Properties predicted by machine learning for real and hypothetical materials (not first-principles results).

Task: estimate the ML-r²SCAN result for ordered Zn3In0.8Al0.2 (P4/mmm, #123).
Answer: estimated energy gap 0.00 eV

Q: What does ML-r²SCAN give for the (11-2) surface of TiPt3Al (C2/c)?
A: The workfunction is 4.82 eV.

Task: estimate the ML-r²SCAN result for the copper–germanium anti-site defect pair in Cu2 Ge1 O4 (I4_1/amd, #141) (charge: 0).
Answer: formation energy of a pair of neighbouring anti-site defects 2.67 eV

Task: estimate the ML-r²SCAN result for an amorphous SiO2/HfO2 stack with an oxide layer whose cations are 50% rubidium and 50% zirconium (remark: a learned potential made the glass; this method failed a lab check; the HfO2 is largely crystalline).
Answer: shift in threshold voltage -1.154 V

Task: estimate the ML-DD-RSH-CAM result for interstitial sodium in Na1 Sb1 (F-43m, #216) (remark: further charges may be stable).
Answer: trap level Et − Ev (+/0) 1.31 eV

Task: estimate the ML model of the study of a defect (r2SCAN+rVV10, against HSE06's band edges) result for a sodium interstitial defect in Ca2 Ge1 Se4 (P2_1, #4) (remark: further charges may be stable).
Answer: defect formation energy at mid-gap under the most favorable growth conditions 0.79 eV

Task: estimate the ML-r2SCAN+rVV10 result for HfO2–SiO2–Al2O3 glass (46.7 mol% HfO2, 44.6 mol% SiO2, 8.7 mol% Al2O3) (remark: a learned potential made the glass).
Answer: formation energy -3.30 eV/atom

Q: What does ML-r2SCAN+D3 give for Ge14As45Sb4Se37 glass (at.%) (remark: a learned potential made the glass)?
A: The estimated bandgap energy with band tails omitted is 1.45 eV.